Surrogate-model predictions for materials that may not exist (not simulated directly).

6H-SiC (0001) covered by CaAu5 by ML-r2SCAN meta-GGA → areal energy density of the interface 1.21 J m⁻²
CaZn2As2 in P-3m1 by ML-r2SCAN meta-GGA → static relative permittivity 18.5
SiO2/HfO2 (amorphous, oxide dipole layer with Cs/In = 50/50) by ML-r2SCAN meta-GGA (remark: a learned potential made the glass; this method failed a lab check; the HfO2 is largely crystalline) → Vth change -1.265 V
crystalline TaW–ZrO2 interface by ML-r2SCAN meta-GGA (remark: a learned potential made the glass) → unrelaxed W_sep 3.58 J m⁻²
WSi2 (001)–Os (0001) interface by ML-r2SCAN+rVV10 (remark: this method failed a lab check) → interface separation energy 4.83 J m⁻²
ScNiSb (110) grown on PbSe (100) by ML-r2SCAN+rVV10 with HSE06 band edges → valence band offset (film relative to the substrate) 0.68 eV
CeCuPTe in P4/nmm by ML-HSE06 hybrid DFT → estimated band-gap energy 0.00 eV
Cu5GaO4 in F-43m, (210) surface by ML-BEEF-vdW, on RPBE's structures → energy of adsorption Ead of oxygen at the BEEF-vdW level 1.47 eV